1. TaTi2C3 in C2/m: ML-r²SCAN lowest unscreened intraband plasma energy over electric-field directions 5.38 eV
2. Ba10Sr5S3O12 in P21, evaluated at temperature T = 300 K: ML-r2SCAN+rVV10 phonon thermal diffusivity 0.63 mm²/s
3. Y-Zn-In compound Y2Zn3In2 in C2/m: ML-r²SCAN lowest unscreened intraband plasma energy over electric-field directions 3.63 eV
4. WSi3Se8 in P-6m2: ML-r2SCAN+rVV10 shifted to the HSE06 gap estimated offset of the absorption onset above the band gap 0.396 eV